Estimates from a network trained on simulations for materials that may not exist (not calculations):

* Th4OsSe3(32-1) slab (#13): ML-DFT (r2SCAN) adsorption energy of Cl by r2SCAN -2.67 eV
* Ru3Ir deposited on a-SiO2: ML-DFT (r2SCAN) (remark: a learned potential made the glass) unrelaxed work of separation 0.85 J/m²
* a-As0.7Sc0.3O2.2 on top of GaN: ML-r2SCAN with hybrid band edges (remark: a learned potential made the glass; this method failed a lab check) electron barrier 1.82 eV
* AcVO4 (#14): ML-r2SCAN+U bulk modulus 98 GPa
* MoCo8 (#139): ML-DFT (r2SCAN) plasma frequency 4.30 eV
* SiGe (Ge fraction 0.8125)–SiGe (Ge fraction 0.84375) heterointerface, coherently strained to (110)-oriented Ge: ML-HSE06 with spin–orbit coupling (remark: this method failed a lab check) hole barrier from the first layer into the second -0.02 eV
* monolayer BiOBr on an IrTe2 electrode: ML-r2SCAN+rVV10 unrelaxed work of separation 0.23 J/m²
* CrBiSe3(001) slab (#62), from the bulk band edges: ML-hybrid DFT (HSE06) ionization energy 5.42 eV
* Au (110) (Fm-3m)/Ag2MoO4 (110) (Fd-3m) contact: ML-r2SCAN+rVV10 with HSE06 band edges (remark: this method failed a lab check) electron barrier 1.97 eV
* FrPaCl6 (C2): ML-DD-r2SCANH with spin-orbit coupling estimated band gap 6.12 eV
* Np2Te5 (#15), Te interstitial: ML-DD-RSH-CAM (remark: further charges may be stable) transition level above valence band (+1/0) 0.34 eV
* Bi4TeSe5(10-1) slab (#6): ML-r2SCAN+rVV10 ionization energy 5.31 eV